Estimated by a model fitted to DFT

We ran ML-estimated r2SCAN+rVV10 on Pm-3m NbRh<sub>3</sub>(100)/Cmcm TiSi<sub>2</sub>(001) and found that its work of separation W<sub>sep</sub> is 4.5 J m⁻². When Fm-3m TiC(100) on P-4m2 InGaAs2(001) [zincblende (100)] is calculated with ML-estimated r2SCAN+rVV10 (remark: this method failed a lab check: work of separation), the work of separation W<sub>sep</sub> is 1 J m⁻². We ran ML-estimated r2SCAN+rVV10 on Cmc2<sub>1</sub> Gd<sub>3</sub>GaO<sub>6</sub>(110)/P-3m1 BaMg<sub>2</sub>As<sub>2</sub>(10-11) and found that its work of separation W<sub>sep</sub> is 0.9 J m⁻². We ran ML-estimated r2SCAN+rVV10 on Pnma LaBO<sub>3</sub>(101)/Pca2<sub>1</sub> HfO<sub>2</sub>(100) and found that its work of separation W<sub>sep</sub> is 1.6 J m⁻².